rhombohedral Pa2HfO7 in R-3m, 300 K | ML-DFT-r2SCAN | κL (isotopically pure): 7 W/m-K